Estimated by a model fitted to DFT

compound; space group; case; method; remark; result
MgO; Fm-3m; N interstitial and a single Sn atom replacing Mg on neighbouring sites; surrogate HSE06; shallow levels aren't counted; 0/-1 thermodynamic level (from VBM) 4.95 eV
α-quartz SiO2; P3221; C on Si's site next to Se on O's site; ML-HSE06; shallow levels aren't counted; ε(+1/0) referenced to the valence band edge 1.94 eV
wurtzite GaN; -; C substituting for N and the F interstitial side by side; ML-predicted HSE06; -; complex binding energy, C_N(+1) + F_i(+1) → C_N–F_i(+2) 2.68 eV
wurtzite ZnO; P63mc; extra C atom between lattice sites immediately neighbouring the Na_i defect; ML-estimated HSE06; -; binding energy associated with C_i(0) + Na_i(+1) → C_i–Na_i(+1) 0.36 eV
monoclinic ZrO2; -; In at a site normally held by Zr and the Sb-on-Zr substitution side by side; surrogate HSE06; -; complex binding energy with E_F at the conduction band's bottom -0.04 eV
Hf0.5Zr0.5O2 in hafnia's polar orthorhombic form, with Hf and Zr in alternate (001) planes; -; single Mn atom replacing Zr immediately neighbouring Ag occupying one Hf site; ML-estimated HSE06; -; binding energy (positive if they attract) (between neutral defects) 0.92 eV
4H-SiC; -; Pt_Si-Mn_i pair; estimated HSE06; shallow levels aren't counted; ε(+2/+1) referenced to the valence band edge 0.58 eV
monoclinic HfO2; -; Ag on Hf's site next to interstitial Fe; ML-HSE06; shallow levels aren't counted; transition level for +3/+2 relative to the VBM 0.42 eV
molybdenite (MoS2); P63/mmc; substitutional Ta on the Mo site directly beside one W atom in place of a host Mo atom; ML-predicted HSE06; -; stabilization energy of the pair in Ta_Mo(-1) + W_Mo(0) → Ta_Mo–W_Mo(-1) -0.13 eV
hexagonal La2O3; -; Zr-on-La substitution in the first coordination shell of a single Sn atom replacing La; surrogate HSE06; shallow levels aren't counted; -2/-4 level relative to the VBM 4.93 eV
rutile GeO2; P42/mnm; nearest-neighbor pair of a vacant germanium site and titanium substituting for germanium; estimated HSE06; shallow levels aren't counted; charge transition level (+1/0) below the conduction band minimum 3.73 eV
β-Ga2O3; C2/m; Cu on Ga's site next to a vacancy of O; ML-predicted HSE06; -; neutral-state association energy 3.71 eV
bixbyite In2O3; Ia-3; one S atom in place of a host O atom in the first coordination shell of P substituting for In; ML-predicted HSE06; shallow levels aren't counted; ε(+6/+4) referenced to the valence band edge 0.53 eV
silicon; -; sulfur at a silicon site next to an extra, interstitial copper atom; ML-HSE06; -; binding energy (positive if they attract) (Fermi level at the conduction band's bottom) 1.14 eV
C; Fd-3m; B on C's site next to interstitial Cl; estimated HSE06; -; binding energy at E_F = mid-gap 2.01 eV
sinoite (Si2N2O); -; substitutional Cl on the N site paired with substitutional Ba on the Si site at nearest-neighbour distance; ML-predicted HSE06; -; binding energy in the neutral charge state 6.3 eV
Y2O3; -; interstitial S atoms in the -2 charge state, bixbyite; ML-estimated HSE06; -; kinetic barrier to long-range diffusion 1.7 eV
litharge-type SnO; -; diffusing Mg interstitials, q = +2; ML-predicted HSE06; -; long-range migration barrier 0.61 eV
β-Si3N4; P63/m; substitutional Hf on the Si site paired with the Ag-on-Si substitution at nearest-neighbour distance; ML-predicted HSE06; -; energy gain upon Ag_Si(+1) + Hf_Si(0) → Ag_Si–Hf_Si(+1) 0.35 eV
LaAlO3; R-3c; interstitial Fe atoms [0], rhombohedral; ML-estimated r2SCAN; -; kinetic barrier to long-range diffusion 1.19 eV
diamond-cubic Ge; Fd-3m; In on Ge's site next to interstitial vanadium (V, which isn't a vacancy); ML-HSE06 hybrid DFT; shallow levels aren't counted; (+/0) donor level above the valence band 0.55 eV
Al2O3; C2/m; migration of interstitial cobalt, θ-phase, charge +2; ML-predicted HSE06; -; migration barrier 0.46 eV
rutile TiO2; -; Br on the O sublattice immediately neighbouring a single Si atom replacing Ti; ML-estimated HSE06; shallow levels aren't counted; thermodynamic charge transition level (+3/+1) from the valence band 0.51 eV
cassiterite (SnO2); -; nearest-neighbor pair of a P_O substitution and a Li atom occupying a Sn site; ML-predicted HSE06; -; E_B (neutral) 6.05 eV